P4/nmm PbBrF(001) on Fd-3m Si(100), fit 2 by ML-r2SCAN+rVV10 with HSE06 band edges => valence-band edge of PbBrF above that of Si -2.35 eV
P63/mmc BN(0001) on Fm-3m NaH(100) by ML-r2SCAN+rVV10 with HSE06 band edges => valence-band edge of BN above that of NaH -1.74 eV
GaAs(110) covered by Rb2Te(111) by ML-r2SCAN+rVV10 with HSE06 band edges => valence-band edge of Rb2Te above that of GaAs 0.74 eV
SrTiO3(100) covered by Ca2Al2O5(010) by ML-r2SCAN+rVV10 with HSE06 band edges => valence-band edge of Ca2Al2O5 above that of SrTiO3 0.22 eV
Fm-3m RbF(100) on I4/mmm Sm2O2Te(101) by ML-r2SCAN+rVV10 with HSE06 band edges (remark: 4f levels left out) => valence-band edge of RbF above that of Sm2O2Te -5.45 eV
4H SiC(11-20) covered by KBr(100) by ML-r2SCAN+rVV10 with HSE06 band edges => valence-band edge of KBr above that of SiC -2.08 eV
CaF2(110) covered by SrCu2O2(100) by ML-r2SCAN+rVV10 with HSE06 band edges => valence-band edge of SrCu2O2 above that of CaF2 4.73 eV
P21/c La2SiO5(10-1) on P-421m BaTe3(101), fit 2 by ML-r2SCAN+rVV10 with HSE06 band edges => valence-band edge of La2SiO5 above that of BaTe3 -2.22 eV
HfS3(001) covered by CaMg2Bi2(0001) by ML-r2SCAN+rVV10 with HSE06 band edges => valence-band edge of CaMg2Bi2 above that of HfS3 2.23 eV
P4/nmm BaHfN2(001) on F-43m ZnSe(110) by ML-r2SCAN+rVV10 with HSE06 band edges => valence-band edge of BaHfN2 above that of ZnSe 2.21 eV
Bi2GeTe4(0001) covered by HfO2(001) (Pbca) by ML-r2SCAN+rVV10 with HSE06 band edges => valence-band edge of HfO2 above that of Bi2GeTe4 -3.49 eV
MgAl2O4(111) covered by rhombohedral MoS2(0001) by ML-r2SCAN+rVV10 with HSE06 band edges => valence-band edge of MoS2 above that of MgAl2O4 0.27 eV
Lu2O3(110) covered by YCuS2(001) by ML-r2SCAN+rVV10 with HSE06 band edges => valence-band edge of YCuS2 above that of Lu2O3 1.62 eV
B6As(01-12) covered by GeSe(100) by ML-r2SCAN+rVV10 with HSE06 band edges => valence-band edge of GeSe above that of B6As 1.11 eV
I-42d ZnSnSb2(101) on R-3 Zn2SiO4(21-31) by ML-r2SCAN+rVV10 with HSE06 band edges => valence-band edge of ZnSnSb2 above that of Zn2SiO4 3.40 eV
AlInN2(010) [wurtzite (10-10)] covered by MgCl2(0001) by ML-r2SCAN+rVV10 with HSE06 band edges => valence-band edge of MgCl2 above that of AlInN2 -3.35 eV
Gd3NbO7(010) covered by RuP2(001) by ML-r2SCAN+rVV10 with HSE06 band edges (remark: 4f levels left out) => valence-band edge of RuP2 above that of Gd3NbO7 1.93 eV
TlBr(110) covered by InGaSb2(100) [zincblende (110)] by ML-r2SCAN+rVV10 with HSE06 band edges => valence-band edge of InGaSb2 above that of TlBr 1.88 eV
SrAl4O7(100) covered by Xe(100) by ML-r2SCAN+rVV10 with HSE06 band edges => valence-band edge of Xe above that of SrAl4O7 -1.49 eV
Y2O3(110) covered by AgGaS2(110) by ML-r2SCAN+rVV10 with HSE06 band edges => valence-band edge of AgGaS2 above that of Y2O3 2.03 eV
P42/nmc ZrO2(100) on Pm-3m Na3AuO(100), fit 2 by ML-r2SCAN+rVV10 with HSE06 band edges => valence-band edge of ZrO2 above that of Na3AuO -2.41 eV
C2/c Li3TaO4(001) on I4mm Pb2ZrTiO6(110) [perovskite (100)] by ML-r2SCAN+rVV10 with HSE06 band edges => valence-band edge of Li3TaO4 above that of Pb2ZrTiO6 -1.28 eV
NiWO4(120) covered by InP(110) by ML-r2SCAN+rVV10 with HSE06 band edges => valence-band edge of InP above that of NiWO4 2.06 eV
Ca2Ta2O7(110) covered by LaOF(100) by ML-r2SCAN+rVV10 with HSE06 band edges => valence-band edge of LaOF above that of Ca2Ta2O7 -0.88 eV